Surrogate-model predictions

crystal & symmetry & case & method & remark & result \\
\hline
α-quartz SiO2 & - & complex of As substituting for O and a Cu_i interstitial & estimated HSE06 & shallow levels aren't counted & transition level above valence band (+1/0) 3.11 eV \\
polar orthorhombic HfO2 & - & Fe_i interstitial beside zirconium on the hafnium site & ML-HSE06 & shallow levels aren't counted & transition level above valence band (+1/0) 3.6 eV \\
zinc-blende GaP & - & Be occupying one Ga site adjacent to the Sb-on-Ga substitution & ML-predicted HSE06 & shallow levels aren't counted & thermodynamic +1/-1 level above the valence band 1.57 eV \\
wurtzite GaN & - & complex of substitutional oxygen on the nitrogen sublattice and an extra, interstitial chromium atom & estimated HSE06 & shallow levels aren't counted & +4/+3 charge-state transition energy above the VBM 0.05 eV \\
wurtzite ZnO & P63mc & nearest-neighbour configuration of the Fe interstitial and the Fe interstitial & ML-HSE06 & shallow levels aren't counted & +3/+2 level, VBM-referenced 0.71 eV \\
alpha-Al2O3 & R-3c & complex of an O vacancy and a C interstitial & ML-estimated HSE06 & shallow levels aren't counted & transition level above valence band (+4/+3) 1.92 eV \\
wurtzite AlN & - & Ag_Al-Ca_Al complex & estimated HSE06 & shallow levels aren't counted & ε(-2/-3) − E_V 2.9 eV \\
rutile SnO2 & - & Ta on Sn's site next to interstitial F & ML-HSE06 & shallow levels aren't counted & +1/0 level, VBM-referenced 0.63 eV \\
monoclinic ZrO2 & - & Cl on O's site next to W on Zr's site & ML-predicted HSE06 & shallow levels aren't counted & transition level above valence band (0/-1) 4.74 eV \\
Hf0.5Zr0.5O2 in hafnia's polar orthorhombic form, with Hf and Zr in alternate (001) planes & - & nearest-neighbor pair of a Na interstitial and a Sr_Hf substitution & ML-predicted HSE06 & shallow levels aren't counted & +1/-1 thermodynamic level (from VBM) 1.09 eV \\
bixbyite In2O3 & - & nearest-neighbor pair of F in place of one O atom and Ag at an In site & ML-predicted HSE06 & shallow levels aren't counted & ε(+1/0) above the valence band maximum 0.75 eV \\
4H-SiC & P63mc & N on Si's site next to Te on Si's site & estimated HSE06 & shallow levels aren't counted & 0/-1 charge-state transition energy above the VBM 2.73 eV \\